{"formula": "BL FePS₃", "xc": "ML-r2SCAN+rVV10", "remark": "this method failed a lab check", "work of separation [J m-2]": 0.269}